Calculated results with some random noise added

1. HfZrO4 in Pc, La on Hf's site next to W on Hf's site, an ordered alloy: approximate HSE (2+/1+) thermodynamic transition level below the conduction band edge 4.72 eV
2. HfSiO<sub>4</sub> in #141, complex formed by aluminum incorporated on the silicon sublattice and titanium incorporated on the hafnium sublattice: approximate HSE (2-/3-) thermodynamic transition level below the conduction band edge 0.59 eV
3. monoclinic HfO<sub>2</sub>, complex formed by calcium incorporated on the hafnium sublattice and a copper interstitial defect: approximate HSE (1+/0) thermodynamic transition level below the conduction band edge 4.73 eV